bismuth orthotantalate (I4$_1$/a), F replacing O | ML-DFT-HSE06 (remark: further charges may be stable) | (+1/0) donor level above the valence band: 3.8 eV
Pm-3m TbHg(100) on F-43m AlSb(111)A, fit 3 | ML-r²SCAN+rVV10 (remark: this method failed a lab check) | ideal work of separation: 2.2 J m-2
Sm2PdMnO6 (P21/c) | ML-DFT-HSE06 (remark: 4f levels left out) | predicted band-gap energy: 1.8 eV
Pt$_3$In$_5$Al$_2$Mn$_4$ (Pmmn) | ML-DFT-r2SCAN | ħω_p: 3.7 eV
Bi8Sb35Te32S5 (P4mm) | ML-r²SCAN+rVV10 | formation energy: -0.1 eV/atom
ZrO$_2$ (110) [Pca2$_1$] contacted by Ta$_2$Se (001) [P4/nmm] | ML-r²SCAN+rVV10 with HSE06 band edges (remark: this method failed a lab check) | E$_c$ − E$_F$ at the interface: 2.6 eV
NiTbSi (P4/nmm) | ML-DFT-PBEsol | formation energy: -0.8 eV/atom
a-Si$_{55}$H$_{45}$ (ρ = 2.218 g/cm³) | ML-DFT-r2SCAN (remark: a learned potential made the glass) | zero-frequency dielectric constant: 13